1. Ga25Hf20S55 glass: ML-r2SCAN+rVV10 (remark: a learned potential made the glass) density (d) 5.86 g/cm3
2. (Sn,Ta)Ox-inserted amorphous SiO2/HfO2 (inserted cations: 75% Sn, 25% Ta): ML-r2SCAN (remark: a learned potential made the glass; this method failed a lab check; the HfO2 is largely crystalline) threshold voltage shift ΔVth -0.092 V
3. Y3ScIr8(11-20) surface (R3m, #160): ML-RPBE H adsorption energy (RPBE) -0.77 eV
4. Ca2Pt3ZnSi4 (C2, #5): ML-r2SCAN heat of formation -0.85 eV atom⁻¹
5. TeHCl (P21/c): ML-r2SCAN+rVV10 heat of formation -0.35 eV atom⁻¹
6. Ca2BiVO6 (Cmc21, #36), S-for-Bi substitution (S_Bi): ML-HSE06 (remark: further charges may be stable) ε(0/-1) − Ev 3.28 eV
7. Ag3Sb/SiGe(110) metal-semiconductor junction: ML-r2SCAN interface energy 0.72 J/m2
8. Na4La3MnSe8 (I4/mmm): ML-r2SCAN+rVV10 heat of formation -1.71 eV atom⁻¹
9. 50ZrO2·35HfO2·15SiO2 glass: ML-r2SCAN with HSE06's shift (remark: a learned potential made the glass; this method failed a lab check) estimated Tauc bandgap Eg 5.30 eV
10. crystalline NbWC2 electrode on HfSiO4, interfacial oxygen 4.5 nm⁻²: ML-r2SCAN (remark: a learned potential made the glass) unrelaxed work of separation 1.55 J/m2
11. crystalline V3AuN4 electrode on HfO2, interfacial oxygen 7 nm⁻²: ML-r2SCAN (remark: a learned potential made the glass) unrelaxed work of separation 3.53 J/m2
12. OsRu on amorphous ZrO2: ML-r2SCAN (remark: a learned potential made the glass) unrelaxed work of separation 2.26 J/m2
13. NiZr17N18 (P4/mmm), neutral N vacancy, N-rich: ML-r2SCAN formation enthalpy 1.49 eV
14. Ag53Nb7P5S35 glass: ML-r2SCAN+rVV10 (remark: a learned potential made the glass) E-modulus 44.1 GPa
15. CuMgScTe3 (P-1, #2): ML-r2SCAN+rVV10 mh 0.44 m0
16. LaNi3/AlSb(001) metal-semiconductor junction: ML-r2SCAN interface energy -0.60 J/m2
17. Zr2Nb3Sn4 (P21/c, #14): ML-r2SCAN shear elastic modulus 68 GPa
18. LaSe/InGaAs2(110) metal-semiconductor junction: ML-r2SCAN with HSE06 band edges (remark: this method failed a lab check) n-type Schottky barrier height -0.02 eV
19. Sm2ZrO5 (Pnma, #62): ML-r2SCAN+rVV10 shear elastic modulus 77 GPa
20. HgxMg1−xSe (x = 0.0625)/AlSb heterostructure, coherently strained to (001)-oriented InP: ML-HSE06 with spin–orbit coupling (remark: this method failed a lab check) valence-band edge of Hg0.0625Mg0.9375Se above that of AlSb -2.18 eV
21. Ac3Si2GeS5 (R3m, #160): ML-r2SCAN+rVV10 estimated electronic band gap 0.00 eV
22. Hf4Te3Se (Pnma): ML-PBEsol shear elastic modulus 53 GPa
23. RbEr3S5 (Pnma, #62): ML-r2SCAN+rVV10 electron effective mass m* 0.68 m0
24. Ti2In5 on GaN(000-1): ML-r2SCAN with HSE06 band edges (remark: this method failed a lab check) n-type Schottky barrier height 0.89 eV